Machine-learning estimates, not calculations

We ran ML-r2SCAN on As interstitial in the +1 charge state in GaP (zinc-blende) and found that its rate-limiting migration barrier is 0.6 eV. We ran ML-predicted HSE06 on interstitial Sb in charge state +2 in ZnS (zinc-blende) and found that its kinetic barrier to long-range diffusion is 0.98 eV. We ran ML-estimated HSE06 on the +2 state of the interstitial Ta atom in garnet Y3Al5O12 and found that its hopping barrier for long-range diffusion is 1.39 eV. We ran ML-predicted DFT (r2SCAN) on interstitial vanadium diffusion in β-Ga2O3 (C2/m) (net charge +5) and found that its migration barrier is 1.11 eV. We ran ML-HSE06 on the +2 state of interstitial Ge in BAs (zinc-blende) and found that its long-range migration barrier is 2.07 eV. We ran ML-estimated r2SCAN on diffusing Sn interstitials with charge +2 in LaAlO3 (R-3c) (rhombohedral) and found that its migration energy is 1.41 eV. When the -2 state of substitutional C on the Al sublattice diffusing with a Al vacancy in Al2O3 (C2/m) (θ-phase) is calculated with estimated r2SCAN, the kinetic barrier to long-range diffusion is 3.32 eV. We ran ML-predicted HSE06 on Sc_C bound to a nearest-neighbour C vacancy in charge state +3 in SiC (3C) and found that its migration barrier is 4.54 eV. When Co_i in charge state +3 in ZrO2 (tetragonal) is calculated with ML-predicted HSE06, the migration barrier is 2.61 eV. When the -1 state of N on the As site paired with a As vacancy in AlAs (F-43m) (zinc-blende) is calculated with ML-predicted r2SCAN, the hopping barrier for long-range diffusion is 2.57 eV. When the Pt interstitial [+2] in MgO (rock-salt) is calculated with ML-r2SCAN, the energy barrier for diffusion (excluding formation) is 1.24 eV. We ran ML-HSE06 on interstitially diffusing Nb in the +1 charge state in BN (P63/mmc) (hexagonal) and found that its migration barrier is 0.37 eV. When diffusing Sr interstitials, q = +2 in SnO (P4/nmm) (tetragonal) is calculated with ML-estimated HSE06, the energy barrier for diffusion (excluding formation) is 0.75 eV. We ran estimated r2SCAN on P_Ti–V_Ti pair with charge -3 in TiO2 (P42/mnm) (rutile) and found that its kinetic barrier to long-range diffusion is 1.98 eV. We ran ML-r2SCAN on interstitial Cr atoms [0] in ZnTe (zinc-blende) and found that its migration barrier is 0.57 eV. We ran ML-estimated HSE06 on interstitial Pd in the +1 charge state in rutile GeO2 and found that its long-range migration barrier is 0.49 eV. When interstitial Ta carrying total charge +1 in Sc2O3 (bixbyite) is calculated with estimated HSE06, the diffusion barrier is 2.28 eV. When Fe(i), q = 0 in zinc-blende GaAs is calculated with ML-estimated HSE06, the activation energy for migration is 0.53 eV. We ran estimated r2SCAN on C on interstitial sites in the 0 charge state in HfO2 (P21/c) (monoclinic) and found that its energy barrier for diffusion (excluding formation) is 2.15 eV. When Re_int carrying total charge +3 in WS2 (bulk 2H) is calculated with ML-r2SCAN, the migration barrier is 1.28 eV. We ran surrogate r2SCAN on interstitial Pt atoms [+2] in zircon, ZrSiO4 and found that its energy barrier for diffusion (excluding formation) is 1.06 eV. When Te on interstitial sites in the 0 charge state in wurtzite ZnO is calculated with ML-estimated HSE06, the kinetic barrier to long-range diffusion is 0.76 eV. We ran surrogate r2SCAN on migration of interstitial nitrogen in Nb (Im-3m) (bcc) and found that its migration barrier is 1.29 eV. When Te on interstitial sites with charge +2 in WSe2 (P63/mmc) (bulk 2H) is calculated with surrogate HSE06, the long-range migration barrier is 1.33 eV. When vacancy-assisted Be on N sites (with V_N) in TiN (rock-salt) is calculated with ML-predicted r2SCAN, the diffusion barrier is 3.65 eV. When the interstitial Re atom carrying total charge +3 in HfSiO4 (zircon-type) is calculated with ML-predicted r2SCAN, the diffusion barrier is 1.25 eV. When migration of interstitial silicon in CdTe (F-43m) (zinc-blende, charge +2) is calculated with ML-estimated r2SCAN, the kinetic barrier to long-range diffusion is 0.67 eV. We ran ML-HSE06 on Mn interstitial carrying total charge +2 in C (diamond-cubic) and found that its diffusion barrier is 1.86 eV. We ran surrogate r2SCAN on migration of interstitial hafnium in GaSb (F-43m) (zinc-blende, charge +1) and found that its diffusion barrier is 1.72 eV. We ran ML-predicted HSE06 on Cd on Si moving with a neighbouring V_Si with charge +2 in Si (diamond-cubic) and found that its kinetic barrier to long-range diffusion is 1.55 eV. When Cd(Zr) diffusing via V(Zr) in rock-salt ZrN is calculated with ML-estimated r2SCAN, the energy barrier for diffusion (excluding formation) is 3.3 eV. When Ta(La) diffusing via V(La) in the -1 charge state in hexagonal La2O3 is calculated with ML-predicted HSE06, the diffusion barrier is 2.06 eV.